Rough figures, taken from calculations and perturbed at random

compound	symmetry	system	method	remark	result
4H-SiC	#186	Co_{i} migration, q=0, unpaired electrons: 1	approximate DFT (r2SCAN)	-	E_mig within the (0 0 1) plane 1.78 eV
cadmium telluride (CdTe)	-	In_{i} migration, q=+3	approximate hybrid DFT (HSE06)	In r2SCAN a form with the displaced host atom further from the guest, or the host further rearranged, lies up to 0.6 eV below the lowest compact form	E_m (3D) 0.82 eV
indium phosphide (InP)	-	Fe_{i} migration, q=+1, unpaired electrons: 3	approximate DFT (r2SCAN)	The search reached its limit of time before it had tried every likely hop, so a lower path is likelier than usual	E_m (3D) 0.55 eV
GeO2	P3121	Fe migration by the interstitial mechanism, α-quartz, charge +3, unpaired electrons: 5	approximate DFT (r2SCAN)	-	migration barrier along [0 0 1] 0.31 eV